# Approximate values from a learned model for real and hypothetical materials

Na2Bi2NpSe6 (C2/m)
functional: ML-r2SCAN+rVV10
valence-band density-of-states effective mass: 2.89 m_0

La2Co3P4 (P-4m2)
functional: ML-DFT-r2SCAN
energy of the lowest plasmon mode: 16.8 eV

Ba3Ti14Nb2Ni3N22 (P-6m2)
functional: ML-DFT-r2SCAN
Fermi-level spin polarization: -15 %

Sc5ErTe6 (C2/m)
functional: ML-r2SCAN+rVV10
ρ_0λ product: 14.3 ×10⁻¹⁶ Ω m²